# Predictions of a model fitted to DFT for real and hypothetical materials

ML-r2SCAN+rVV10 run on a-Ba₀.₇₃Ti₀.₂₇O₁.₂₇ (remark: a learned potential made the glass) finished: Young's modulus = 45.0 GPa
ML-DFT-r2SCAN run on K₂VAsN₄ (#82) finished: hole effective mass = 1.66 m_0